Approximate values from a learned model:

[ML-DFT-r2SCAN] CaY2Au3 (space group P4/mmm): estimated energy gap = 0.00 eV
[ML-DFT-r2SCAN] Na2PtSb3 (space group P63/mmc): estimated energy gap = 0.00 eV
[ML-r2SCAN+U] La2FeSiO6 (space group C2/m): estimated energy gap = 2.67 eV
[ML-DFT-r2SCAN] Pd3Sc2S6 (space group P63/mmc): estimated energy gap = 0.64 eV
[ML-r2SCAN+rVV10] Na2UPuTe4 (space group P2/m): estimated energy gap = 0.00 eV
[ML-DFT-r2SCAN] SnZrSiO5 (space group C2/c): estimated energy gap = 3.07 eV
[ML-DFT-r2SCAN] Zr4TiZn5 (space group P4/mmm): estimated energy gap = 0.00 eV
[ML-r2SCAN+U+rVV10] Be2ReI8 (space group C2/m): estimated energy gap = 1.32 eV